## cubic Na3BiO3 (sodium bismuth oxide) (space group I-43m), Na_{i} defect, growth conditions giving the lowest defect formation energy
ML-r²SCAN with HSE06 band edges results
remark: further charges may be stable
formation energy with Fermi level in mid gap: 1.16 eV

## CaTiN2 (space group P21), interstitial Ca, in the growth that favours it most
ML-r²SCAN with HSE06 band edges results
remark: further charges may be stable
formation energy with Fermi level in mid gap: 1.32 eV

## rhombohedral CdGaSbSe (space group R3m), F_{Se} defect, growth conditions giving the lowest defect formation energy
ML-r²SCAN+rVV10 with HSE06 band edges results
remark: further charges may be stable
formation energy with Fermi level in mid gap: 1.25 eV

## AgMg2AlTe4 (space group I-42m), N on Te's site, in the growth that favours it most
ML-r²SCAN+rVV10 with HSE06 band edges results
remark: further charges may be stable
formation energy with Fermi level in mid gap: 2.74 eV

## SrHg4GeSe3S3 (space group P-1), Hg vacancy, in the growth that favours it most
ML-r²SCAN+rVV10 with HSE06 band edges results
remark: further charges may be stable
formation energy with Fermi level in mid gap: 0.91 eV

## SrSi7N10 (space group Pc), P on Si's site, in the growth that favours it most
ML-r²SCAN with HSE06 band edges results
remark: further charges may be stable
formation energy with Fermi level in mid gap: 0.64 eV

## monoclinic Y2Si2O7 (space group P21/c), Au_{i} defect
an ML model of the study of a defect (r²SCAN, against HSE06's band edges, with one trapped carrier's self-interaction removed) results
remark: further charges may be stable
defect's formation energy in mid-gap, under the growth that favours it: 3.75 eV

## rhombohedral BaGeO3 (space group R-3m), Cl_{O} defect, growth conditions giving the lowest defect formation energy
ML-r²SCAN with HSE06 band edges results
remark: further charges may be stable
formation energy with Fermi level in mid gap: 2.37 eV

## CsSe4S5 (space group P-1), S vacancy, in the growth that favours it most
ML-r²SCAN with HSE06 band edges results
remark: further charges may be stable
formation energy with Fermi level in mid gap: 0.32 eV

## CsDy5S8 (space group C2/m), Dy vacancy, in the growth that favours it most
ML-r²SCAN with HSE06 band edges results
remark: further charges may be stable
formation energy with Fermi level in mid gap: 2.05 eV

## monoclinic Ca4SiN4 (space group P21/c), Li_{Ca} defect, growth conditions giving the lowest defect formation energy
ML-r²SCAN with HSE06 band edges results
remark: further charges may be stable
formation energy with Fermi level in mid gap: 1.27 eV

## orthorhombic FeTe2 (iron telluride) (space group Pnnm), F_{Te} defect, growth conditions giving the lowest defect formation energy
ML-r²SCAN with HSE06 band edges results
remark: further charges may be stable
formation energy with Fermi level in mid gap: 2.42 eV

## GaN (space group P63mc), Sn on Ga's site, in the growth that favours it most
ML-r²SCAN with HSE06 band edges results
remark: further charges may be stable
formation energy with Fermi level in mid gap: 1.29 eV

## monoclinic Ca3Al2P4 (calcium aluminum phosphide) (space group C2/c), Li_{Ca} defect, growth conditions giving the lowest defect formation energy
ML-r²SCAN with HSE06 band edges results
remark: further charges may be stable
formation energy with Fermi level in mid gap: 0.30 eV

## rhombohedral S3O9 (space group R3m), O_{S} defect, growth conditions giving the lowest defect formation energy
ML-r²SCAN with HSE06 band edges results
remark: further charges may be stable
formation energy with Fermi level in mid gap: 4.18 eV

## HgCd2S3 (space group Cc), O on S's site
an ML model of the study of a defect (r²SCAN+rVV10, against HSE06's band edges) results
remark: further charges may be stable
defect's formation energy in mid-gap, under the growth that favours it: 0.92 eV

## rhombohedral CaCN2 (space group R-3m), Li_{Ca} defect, growth conditions giving the lowest defect formation energy
ML-r²SCAN with HSE06 band edges results
remark: further charges may be stable
formation energy with Fermi level in mid gap: 1.39 eV

## monoclinic Al2Te2Se (space group Cc), Mg_{Al} defect
an ML model of the study of a defect (r²SCAN+rVV10, against HSE06's band edges, with one trapped carrier's self-interaction removed) results
remark: further charges may be stable
defect's formation energy in mid-gap, under the growth that favours it: 0.33 eV

## Ag2In2Se3S (space group C2), F on S's site, in the growth that favours it most
ML-r²SCAN+rVV10 with HSE06 band edges results
remark: further charges may be stable
formation energy with Fermi level in mid gap: 1.05 eV

## orthorhombic AgGaTeSe (space group I212121), H_{i} defect
an ML model of the study of a defect (r²SCAN+rVV10, against HSE06's band edges) results
remark: further charges may be stable
defect's formation energy in mid-gap, under the growth that favours it: 1.63 eV

## orthorhombic ordered GeTe0.25Se0.75 (space group Pmn21), Bi_{Te} defect
an ML model of the study of a defect (r²SCAN+rVV10, against HSE06's band edges) results
remark: further charges may be stable
defect's formation energy in mid-gap, under the growth that favours it: 0.65 eV

## orthorhombic Hf2(O2)F6 (space group Cmmm), V_{F} defect, growth conditions giving the lowest defect formation energy
ML-r²SCAN+rVV10 with HSE06 band edges results
remark: further charges may be stable
formation energy with Fermi level in mid gap: 0.92 eV

## orthorhombic ScSb3Mo3O17 (space group Aea2), N_{Sb} defect, growth conditions giving the lowest defect formation energy
ML-r²SCAN+rVV10 with HSE06 band edges results
remark: further charges may be stable
formation energy with Fermi level in mid gap: 4.40 eV

## Ti3SnO8 (space group P2), interstitial Sn, in the growth that favours it most
ML-r²SCAN with HSE06 band edges results
remark: further charges may be stable
formation energy with Fermi level in mid gap: -0.85 eV

## trigonal AlSiO3 (space group P-31m), C_{O} defect, growth conditions giving the lowest defect formation energy
ML-r²SCAN with HSE06 band edges results
remark: further charges may be stable
formation energy with Fermi level in mid gap: 4.57 eV

## Tm₁₀Zr₄O₂₃ (space group No. 38), substitutional Sn impurity at the Tm site, in the growth that favours it most
ML-r²SCAN with HSE06 band edges results
remark: further charges may be stable
formation energy with Fermi level in mid gap: 0.58 eV

## trigonal Li2BaSe2 (lithium barium selenide) (space group P-3m1), Cu_{i} defect
an ML model of the study of a defect (r²SCAN, against HSE06's band edges) results
remark: further charges may be stable
defect's formation energy in mid-gap, under the growth that favours it: 1.21 eV

## Ba2ScNbO6 (space group P-3m1), interstitial H
an ML model of the study of a defect (r²SCAN, against HSE06's band edges, with one trapped carrier's self-interaction removed) results
remark: further charges may be stable
defect's formation energy in mid-gap, under the growth that favours it: 0.43 eV

## cubic Ca6Sn2O (calcium tin oxide) (space group Fm-3m), Ar_{i} defect
an ML model of the study of a defect (r²SCAN, against HSE06's band edges) results
remark: further charges may be stable
defect's formation energy in mid-gap, under the growth that favours it: 3.35 eV

## chalcopyrite MgGeAs2, Al_{Ge} defect
an ML model of the study of a defect (r²SCAN, against HSE06's band edges, with one trapped carrier's self-interaction removed) results
remark: further charges may be stable
defect's formation energy in mid-gap, under the growth that favours it: 0.20 eV

## monoclinic Sr6Y2Al4O15 (strontium yttrium aluminum oxide) (space group C2), Cu_{Y} defect, growth conditions giving the lowest defect formation energy
ML-r²SCAN with HSE06 band edges results
remark: further charges may be stable
formation energy with Fermi level in mid gap: 0.46 eV

## tetragonal CdMoTeO6 (space group P-421m), H_{i} defect, growth conditions giving the lowest defect formation energy
ML-r²SCAN+rVV10 with HSE06 band edges results
remark: further charges may be stable
formation energy with Fermi level in mid gap: 0.16 eV